Machine-learning estimates for possibly hypothetical materials (not calculations).

Si₃N₄(101̄0) (β-silicon nitride type)–Cd(0001) interface by ML-r2SCAN+rVV10 with HSE06 band edges -> ΦBn 3.47 eV
amorphous Si78P22 oxide by ML-r²SCAN (remark: a learned potential made the glass) -> zero-frequency dielectric constant 4.02
FeBH₃PbC₄O₅ (space group Pnma) by ML-r2SCAN+U (remark: without LO-TO splitting) -> highest-frequency Γ mode without LO–TO splitting 3210 cm^-1
GeS₆SrTe (space group P3̄1c) by ML-r²SCAN -> electron effective mass 0.81 m0
Au₂IrNbPd₃Ta₂ (space group P4̄2m) by ML-r²SCAN -> formation energy from the elements -0.32 eV atom⁻¹
interface of AlP with AlAsP (P fraction 0.375), strained to GaAs (001) by ML-HSE06 with spin–orbit coupling (remark: this method failed a lab check) -> band offset CBM(AlAs₀.₆₂₅P₀.₃₇₅) − CBM(AlP) 0.26 eV
Hf₂₃Y₁₂.₄O₆₄.₆ glass by ML-r2SCAN with HSE06's shift (remark: a learned potential made the glass; this method failed a lab check) -> predicted optical band gap (Tauc) 5.49 eV
interface of In₀.₀₆₂₅Ga₀.₉₃₇₅As₀.₁₂₅Sb₀.₈₇₅ with InGaP (In fraction 0.5), strained to InP (001) by ML-HSE06 with spin–orbit coupling (remark: this method failed a lab check) -> band offset VBM(In₀.₀₆₂₅Ga₀.₉₃₇₅As₀.₁₂₅Sb₀.₈₇₅) − VBM(In₀.₅Ga₀.₅P) 1.02 eV
Nb5AgZn4 (space group P4/mmm) by ML-r²SCAN -> unscreened plasma frequency 4.86 eV
GaAs(001) contacted by ScH₂ by ML-r²SCAN -> interface energy E_int 0.11 J m⁻²
O₆SnW₂ (space group P3̄m1) by ML-r2SCAN+U (remark: without LO-TO splitting) -> highest-frequency Γ mode without LO–TO splitting 806 cm^-1
Ni₂Mn₂Si₄O₁₁(OH)₄·2H₂O (space group C2) by ML-r2SCAN+U -> predicted band-gap energy 1.58 eV